Machine-learning estimates, not calculations

Compound & Method & Remark & Work of interfacial separation [J/m^2] \\
\hline
hexagonal Mg(0001) grown on tetragonal NbAs(103) & ML-predicted r2SCAN+rVV10 & - & 1.61 \\
fluorite-type NiSi$_2$(110) grown on cubic Tm$_2$O$_3$(110) & ML-predicted r2SCAN+rVV10 & this method failed a lab check: work of separation & 1.71 \\
fcc Au(100) grown on cubic OsSi(100) & ML-predicted r2SCAN+rVV10 & this method failed a lab check: work of separation & 2.88 \\
I4/mmm WSi2(001) on Pm-3m CuAu3(110) & ML-predicted r2SCAN+rVV10 & - & 2.86 \\
fcc Au(100) grown on pyrite-type PdAs$_2$(100) & ML-predicted r2SCAN+rVV10 & - & 2.02 \\
Pm-3m CoAl(110) on I41/amd Mo2N(001) & ML-predicted r2SCAN+rVV10 & - & 3.38 \\
Pbam Bi2Al4O9(001) on Pa-3 RuS2(100) & ML-predicted r2SCAN+rVV10 & - & 0.65 \\
trigonal Sc$_2$C(01$\bar{1}$1) grown on hexagonal LiPd(0001) & ML-predicted r2SCAN+rVV10 & - & 2.9 \\
Pbcm CaNb2O4(010) on Pm-3m BaSnO3(110) & ML-predicted r2SCAN+rVV10 & - & 1.98 \\
Pn-3m SiC2N4(111) on R-3m RbHoSe2(10-14) & ML-predicted r2SCAN+rVV10 & - & 0.78 \\
fcc Cu(100) grown on monoclinic BiO$_2$(100) & ML-predicted r2SCAN+rVV10 & this method failed a lab check: work of separation & 1.17 \\
R-3m HgIn(01-12) on Fm-3m Pt(111) & ML-predicted r2SCAN+rVV10 & - & 2.94 \\
cubic LiBr(100) grown on hexagonal BeO(0001)A & ML-predicted r2SCAN+rVV10 & - & 0.7 \\
cubic CsHgF$_3$(100) grown on tetragonal GeO$_2$(100) & ML-predicted r2SCAN+rVV10 & - & 0.56 \\
hexagonal Pt$_2$Ge(11$\bar{2}$1) grown on orthorhombic PtF$_4$(100) & ML-predicted r2SCAN+rVV10 & this method failed a lab check: work of separation & 1.36 \\
cubic GaP(110) grown on tetragonal MgF$_2$(100) & ML-predicted r2SCAN+rVV10 & - & 0.35 \\